Machine-learning estimates for materials that may not exist (not calculations)

Compound, Method, Remark, Estimated Tauc gap [eV]
amorphous 57.4Ga₂O₃·21.3CaO·14.8ZnO·6.6K₂O, ML-r2SCAN with HSE06's shift, a learned potential made the glass; this method failed a lab check, 3.4
amorphous 86SiO₂·9SrO·5HfO₂, ML-r2SCAN with HSE06's shift, a learned potential made the glass; this method failed a lab check, 6.7
amorphous Hf36Si3Te61, ML-r2SCAN with HSE06's shift, a learned potential made the glass; this method failed a lab check, 1.6
a-Ge₂₁Se₃₆S₄₃, ML-r2SCAN with HSE06's shift, a learned potential made the glass; this method failed a lab check, 2.0
a-Sr₀.₈₂La₀.₁₈O₀.₂₈₈N₀.₅₃₅, ML-r2SCAN with HSE06's shift, a learned potential made the glass; this method failed a lab check, 2.2
a-Ga₆Se₉₄, ML-r2SCAN with HSE06's shift, a learned potential made the glass; this method failed a lab check, 1.4
amorphous Hf20Sb41Se39, ML-r2SCAN with HSE06's shift, a learned potential made the glass; this method failed a lab check, 1.1
amorphous 92TiO₂·8WO₃, ML-r2SCAN with HSE06's shift, a learned potential made the glass; this method failed a lab check, 3.9
amorphous 75.3HfO₂·14.1La₂O₃·7.1TiO₂·3.5Lu₂O₃, ML-r2SCAN with HSE06's shift, a learned potential made the glass; this method failed a lab check, 4.7
amorphous 50.5SrO·39.6TiO₂·9.9B₂O₃, ML-r2SCAN with HSE06's shift, a learned potential made the glass; this method failed a lab check, 4.7
amorphous 42.9La₂O₃·57.1BaO, ML-r2SCAN with HSE06's shift, a learned potential made the glass; this method failed a lab check, 4.3
a-La₀.₇₁Zr₀.₂₉O₁.₀₀₁N₀.₄₂₉, ML-r2SCAN with HSE06's shift, a learned potential made the glass; this method failed a lab check, 3.2
a-Al₂₀P₇Te₇₃, ML-r2SCAN with HSE06's shift, a learned potential made the glass; this method failed a lab check, 0.8
amorphous 58.2HfO₂·21.3La₂O₃·20.6Ta₂O₅, ML-r2SCAN with HSE06's shift, a learned potential made the glass; this method failed a lab check, 5.1
a-Ge₉Te₄₅Se₄₆, ML-r2SCAN with HSE06's shift, a learned potential made the glass; this method failed a lab check, 0.8
amorphous 70.1SiO₂·29.9Y₂O₃, ML-r2SCAN with HSE06's shift, a learned potential made the glass; this method failed a lab check, 6.4
a-Si₀.₇₆B₀.₁₇Al₀.₀₇O₁.₆₁₁N₀.₁₇₉, ML-r2SCAN with HSE06's shift, a learned potential made the glass; this method failed a lab check, 6.5
amorphous 80.2Ta₂O₅·10.8SrO·9MgO, ML-r2SCAN with HSE06's shift, a learned potential made the glass; this method failed a lab check, 4.7
amorphous B39Ta31Mo15Pb15 oxide, ML-r2SCAN with HSE06's shift, a learned potential made the glass; this method failed a lab check, 4.2
amorphous 93Al₂O₃·7Nb₂O₅, ML-r2SCAN with HSE06's shift, a learned potential made the glass; this method failed a lab check, 4.6
a-Hf₀.₄₈Si₀.₃₇Ba₀.₁₅O₀.₉₀₆N₀.₆₂₉, ML-r2SCAN with HSE06's shift, a learned potential made the glass; this method failed a lab check, 3.8
a-Pb₄₃As₆Te₂₆Se₂₅, ML-r2SCAN with HSE06's shift, a learned potential made the glass; this method failed a lab check, 1.0
a-Al₀.₈₁Si₀.₁₉O₁.₂₄₁N₀.₂₃₆, ML-r2SCAN with HSE06's shift, a learned potential made the glass; this method failed a lab check, 5.3
a-Ti₂₀As₄₉Te₂₄Se₇, ML-r2SCAN with HSE06's shift, a learned potential made the glass; this method failed a lab check, 1.1